Surrogate-model predictions

crystal & theory & remark & W$_{sep}$ [J/m²] \\
\hline
ZrO$_{2}$ (001) (tetragonal zirconia type)–Zr (0001) interface & estimated r²SCAN+rVV10 & this method failed a lab check: a work of adhesion's change between two substrates & 2.63 \\
monoclinic Nb$_{2}$Se$_{3}$ (10$\bar{1}$) grown on tetragonal CuInS$_{2}$ (110) & estimated r²SCAN+rVV10 & this method failed a lab check: work of separation & 0.39 \\
cubic perovskite-structured SrVO$_{3}$ (110)–Al$_{3}$Sc (111) interface & estimated r²SCAN+rVV10 & this method has passed no lab check, and failed one on pairs that react & 1.64 \\
rhombohedral ScBO$_{3}$ (10$\bar{1}$1) grown on monoclinic ScNbO$_{4}$ (010) & estimated r²SCAN+rVV10 & - & 1.26 \\